Neural-network predictions for possibly hypothetical materials (not first-principles results).

With ML-r2SCAN meta-GGA, we obtain for the Pt impurity in Al at T = 550 K a free energy of solute segregation to grain boundaries of -0.57 eV.
With ML-r2SCAN meta-GGA, we obtain for the interchange of one Sn atom and one Co atom in Co9Mn2Nb6Rh2Sn11 (space group P63/mmc) (charge: 0) an energy cost of swapping two nearby atoms of 1.66 eV.